1. Bi4GeS4 (space group P-3m1, #164): ML-DFT-r2SCAN volume 27.9 Å^3/atom
2. Ba2Ni3GePt6 (space group C2/c, #15): ML-DFT-r2SCAN volume 18.3 Å^3/atom
3. NiTeSe (space group P3m1, #156): ML-r²SCAN+rVV10 volume 20.1 Å^3/atom
4. Ba2BCoO5 (space group P2_1/c, #14): ML-DFT-r2SCAN volume 15.1 Å^3/atom